Learned estimates of DFT results for real and hypothetical materials (not first-principles results)

At the ML-HSE06 level, CaSO4 in Pmc21 (remark: without LO-TO splitting) shows a maximum zone-center phonon frequency (no LO-TO splitting) of 1241 cm-1.
At the ML-r²SCAN level, Sc3CoC4/Ge(001) shows an interfacial energy of 0.11 J/m².
According to ML-r²SCAN with hybrid band edges, amorphous Ta2O5 on Ga2AsSb (remark: a learned potential made the glass; this method failed a lab check) has a conduction-edge offset (insulator relative to the semiconductor) of 1.53 eV.
According to ML-r²SCAN+rVV10, amorphous In26S8Se66 (remark: a learned potential made the glass) has an energy of formation ΔE_f of -0.34 eV per atom.